# ML estimates for known or invented materials (not first-principles results)

We ran ML-HSE06 on TiLaAuBr₂S [#63] and found that its R (below E_g) is 0.201.
When Hf2O(AsO4)2 [Cmce] is calculated with ML-r2SCAN + spin-orbit coupling, the spin-splitting energy ΔE (VB) is 0.00 meV.
When AgO₂F [#7] is calculated with ML-r2SCAN+U, the m_e* (DOS) is 6.2 m₀.
When SrSnTe₂ [#8] is calculated with ML-r2SCAN + spin-orbit coupling, the spin-splitting energy ΔE (VB) is 80.47 meV.
When Fe₃NiIr₁₂ [#123] is calculated with ML-r²SCAN, the electron spin polarisation at ε_F is -1 %.
We ran ML-HSE06 on MgPaUO₆ [#163] and found that its R (below E_g) is 0.115.
When Na₈Li₁₆YB₇O₂₄ [#59] is calculated with ML-r2SCAN + spin-orbit coupling, the SOC-corrected r2SCAN band gap is 4.55 eV.
We ran ML-r2SCAN+rVV10 on FeP₂(010) on top of SrSi₆N₈(010) and found that its shortest nearest-neighbor distance across the interface is 1.74 Å.
We ran ML-r²SCAN on Ca₂MgP₂ [#36] and found that its maximum k_t² is 2.28 %.
When Pm-3m SmRh(110) on P3221 SiO2(10-10) is calculated with ML-r2SCAN+rVV10, the shortest nearest-neighbor distance across the interface is 2.22 Å.
When Sc₄Zr₂PtIn [#166] is calculated with ML-r²SCAN, the ε_2^inter(5 eV) is 8.32.
When Be₄AlNi₄Au [#221] is calculated with ML-r²SCAN, the Young's modulus E is 177 GPa.